At the ML-r²SCAN level, Cu5K2S2F5 (P-31c) shows an optical reflectivity R at 633 nm of 9 %.
According to ML-r²SCAN, NpTlRbF6 (Cc) has a predicted band gap including spin-orbit coupling of 1.7 eV.
According to ML-r²SCAN, Ni4Be3MgO8 (Fdd2) has a predicted slope of Eg versus the natural logarithm of volume of 0.2 eV.
At the ML-r²SCAN shifted to the HSE06 gap level, Ag2SiSeS2 (Cmc2_1) shows a static index of refraction (electronic only) of 2.5.